{"compound": "amorphous Zr-Al-Sc-O-N (cation ratio Zr:Al:Sc = 85:8:7, N/(N+O) = 0.2)", "method": "ML-r2SCAN+rVV10", "remark": "a learned potential made the glass", "energy of formation from the elements [eV atom⁻¹]": -3.21}
{"compound": "Co–Mg–P glass (63 at.% Co, 15 at.% Mg and 22 at.% P)", "method": "ML-r2SCAN meta-GGA", "remark": "a learned potential made the glass", "energy of formation from the elements [eV atom⁻¹]": -0.20}
{"compound": "amorphous In–Ta–Te (22 at.% In, 13 at.% Ta and 65 at.% Te)", "method": "ML-r2SCAN+rVV10", "remark": "a learned potential made the glass", "energy of formation from the elements [eV atom⁻¹]": -0.27}
{"compound": "amorphous Ga–Ge–Te–Se (18 at.% Ga, 5 at.% Ge, 25 at.% Te and 52 at.% Se)", "method": "ML-r2SCAN+rVV10", "remark": "a learned potential made the glass", "energy of formation from the elements [eV atom⁻¹]": -0.24}
{"compound": "amorphous Hf-Zr-O-N (cation ratio Hf:Zr = 63:37, N/(N+O) = 0.41)", "method": "ML-r2SCAN+rVV10", "remark": "a learned potential made the glass", "energy of formation from the elements [eV atom⁻¹]": -2.84}
{"compound": "La–Hf–Co glass (83 at.% La, 10 at.% Hf and 7 at.% Co)", "method": "ML-r2SCAN meta-GGA", "remark": "a learned potential made the glass", "energy of formation from the elements [eV atom⁻¹]": 0.06}
{"compound": "amorphous Si-La-B-O-N (cation ratio Si:La:B = 89:6:5, N/(N+O) = 0.42)", "method": "ML-r2SCAN+rVV10", "remark": "a learned potential made the glass", "energy of formation from the elements [eV atom⁻¹]": -2.10}
{"compound": "amorphous Ag–As–S (22 at.% Ag, 61 at.% As and 17 at.% S)", "method": "ML-r2SCAN+rVV10", "remark": "a learned potential made the glass", "energy of formation from the elements [eV atom⁻¹]": 0.07}
{"compound": "amorphous Sb–Se–S (13 at.% Sb, 16 at.% Se and 71 at.% S)", "method": "ML-r2SCAN+rVV10", "remark": "a learned potential made the glass", "energy of formation from the elements [eV atom⁻¹]": 0.04}
{"compound": "amorphous Ni–La–Si–N (54 at.% Ni, 31 at.% La, 5 at.% Si and 10 at.% N)", "method": "ML-r2SCAN meta-GGA", "remark": "a learned potential made the glass", "energy of formation from the elements [eV atom⁻¹]": -0.47}
{"compound": "amorphous Si-La-Zr-B-O-N (cation ratio Si:La:Zr:B = 61:22:13:4, N/(N+O) = 0.42)", "method": "ML-r2SCAN+rVV10", "remark": "a learned potential made the glass", "energy of formation from the elements [eV atom⁻¹]": -2.39}
{"compound": "Fe–Ta glass (87 at.% Fe and 13 at.% Ta)", "method": "ML-r2SCAN meta-GGA", "remark": "a learned potential made the glass", "energy of formation from the elements [eV atom⁻¹]": 0.13}
{"compound": "amorphous P63B28Ga9", "method": "ML-r2SCAN meta-GGA", "remark": "a learned potential made the glass", "energy of formation from the elements [eV atom⁻¹]": -0.13}
{"compound": "amorphous Al62Y31Ni7 oxynitride with 82% N", "method": "ML-r2SCAN+rVV10", "remark": "a learned potential made the glass", "energy of formation from the elements [eV atom⁻¹]": -1.76}
{"compound": "amorphous Si48Al26B26 oxide", "method": "ML-r2SCAN+rVV10", "remark": "a learned potential made the glass", "energy of formation from the elements [eV atom⁻¹]": -2.89}
{"compound": "amorphous Al0.69Si0.2Ti0.11Ox", "method": "ML-r2SCAN+rVV10", "remark": "a learned potential made the glass", "energy of formation from the elements [eV atom⁻¹]": -3.16}